Formula	Symmetry	Functional	m<sub>e</sub>* [m₀]
AgBC<sub>6</sub>H<sub>3</sub>F<sub>5</sub>	P2<sub>1</sub>	ML-r2SCAN+rVV10	1.96